Estimates for ideal, clean interfaces

{"formula": "interface between Ca(001) and Mo-terminated SrMoO₃(001) (cubic perovskite structure)", "xc": "surrogate r2SCAN+rVV10", "remark": "this method has passed no lab check, and failed one on pairs that react", "interfacial work of separation [J/m2]": 1.76}
{"formula": "Sb₂S₃(100) [Pnma] with an Ir(110) [Fm-3m] overlayer", "xc": "surrogate r2SCAN+rVV10", "remark": "this method failed a lab check: work of separation", "interfacial work of separation [J/m2]": 2.55}
{"formula": "InGaAs₂(001) [P-4m2] [zincblende (100)] with a PbS(110) [Fm-3m] overlayer", "xc": "surrogate r2SCAN+rVV10", "interfacial work of separation [J/m2]": 0.75}
{"formula": "Cs₂PtCl₆(110) [Fm-3m] with a PdAs₂(110) [Pa-3] overlayer", "xc": "surrogate r2SCAN+rVV10", "remark": "this method failed a lab check: work of separation", "interfacial work of separation [J/m2]": 0.32}
{"formula": "Ba₂ZnSb₂(110) [Ibam] with a BN(110) [F-43m] overlayer", "xc": "surrogate r2SCAN+rVV10", "interfacial work of separation [J/m2]": 0.49}
{"formula": "I4/mmm TiAl3(112) on P-6m2 MoC(11-20)", "xc": "surrogate r2SCAN+rVV10", "interfacial work of separation [J/m2]": 4.26}
{"formula": "Pm-3m HoHg(111) on C2/m NbAs2(20-1)", "xc": "surrogate r2SCAN+rVV10", "interfacial work of separation [J/m2]": 2.56}
{"formula": "I-42d ZnSiAs2(100) on I4/mmm Sr2ZnN2(001)", "xc": "surrogate r2SCAN+rVV10", "interfacial work of separation [J/m2]": 0.57}